Estimates from a network trained on simulations for known or invented materials.

Compound; Space group; Method; Hole mass [m_e]
Sn₂Be₂AsP₃; C2; ML-r2SCAN; 0.35